# Machine-learning estimates for possibly hypothetical materials (not first-principles results)

| Crystal | Space group | Method | Interband imaginary permittivity ε″ at 1.5 eV |
|---|---|---|---|
| orthorhombic Mn₂Pd₄Sn₃ | Cmce | ML-r²SCAN | 20.1 |